Estimates for ideal, clean interfaces

Compound & Theory & Remark & Work of separation W_sep [J m⁻²] \\
\hline
ZnV2O6(201) [C2/m] covered by Bi2Te2Se(0001) [R-3m] & ML-predicted r2SCAN+rVV10 & - & 0.3 \\
Te(10-10) [P3121] covered by YPO4(100) [I41/amd] & ML-predicted r2SCAN+rVV10 & - & 0.3 \\
P42/n Zr3Si(100) on Pm-3n Mo3Si(100) & ML-predicted r2SCAN+rVV10 & - & 4 \\
Ni3Sn4(20-1) [C2/m] covered by W(100) [Im-3m] & ML-predicted r2SCAN+rVV10 & - & 3.9 \\
Zr3GeO8(001) [I-42m] covered by MoGe2(101) [Pnma] & ML-predicted r2SCAN+rVV10 & this method failed a lab check: work of separation & 1.3 \\
PdCu3(100) [Pm-3m] covered by YbIn(110) [Pm-3m] & ML-predicted r2SCAN+rVV10 & - & 3.1 \\
NdHg(111) [Pm-3m] covered by TiB2(0001) [P6/mmm] & ML-predicted r2SCAN+rVV10 & - & 3.7 \\
TiB2(10-12) [P6/mmm] covered by ThN(111) [Fm-3m] & ML-predicted r2SCAN+rVV10 & - & 3.4 \\